β-AlGaO3/β-Ga2O3 on β-In0.25Ga1.75O3(001); an ML model of a dielectric-dependent hybrid with spin–orbit coupling (remark: this method failed a lab check); conduction band offset of β-Ga2O3 with respect to β-AlGaO3 -0.9 eV
SrHf0.5Ge0.5O3/Ca0.5Pb0.5Hf0.5Ti0.5O3 on Ba0.5Pb0.5SnO3(001); an ML model of a dielectric-dependent hybrid with spin–orbit coupling (remark: this method failed a lab check); conduction band offset of Ca0.5Pb0.5Hf0.5Ti0.5O3 with respect to SrHf0.5Ge0.5O3 -2.0 eV